Surrogate-model predictions

Within ML-DFT-HSE06, a defect pair of Ti replacing Al and a K interstitial in AlN is found to have a binding energy (positive if they attract) (Ti_Al(+1) + K_i(+1) → Ti_Al–K_i(+2)) of -0.36 eV. A defect pair of P replacing Si and Y replacing Si in sinoite (Si2N2O) was studied in ML-estimated DFT-HSE06, where its binding energy (positive if they attract) (Fermi level at mid-gap) equals 1.2 eV. Within ML-estimated DFT-HSE06, a defect pair of Ge replacing Si and a Fe interstitial in low quartz (SiO2) is found to have a binding energy (positive if they attract) (Ge_Si(0) + Fe_i(0) → Ge_Si–Fe_i(0)) of 0.49 eV. Interstitial W (W_{i}) diffusion in wurtzite BeO (q = +1) was studied in ML-DFT-r2SCAN, where its migration barrier equals 1.93 eV. Within ML-estimated DFT-HSE06, interstitial As (As_{i}) diffusion in bulk 2H-WS2 (q = 0) is found to have a migration barrier of 0.75 eV. A defect pair of Ga replacing Zr and a K interstitial in monoclinic ZrO2 was studied in ML-DFT-HSE06, where its binding energy (positive if they attract) (between neutral defects) equals 5.22 eV. Within surrogate DFT-HSE06, a defect pair of In replacing Si and a C interstitial in β-Si3N4 [P63/m] is found to have a binding energy (positive if they attract) (between neutral defects) of 2.72 eV. Interstitial Ca (Ca_{i}) diffusion in ordered crystalline InGaZnO4 (q = +2) was studied in ML-DFT-r2SCAN, where its migration barrier equals 1.16 eV.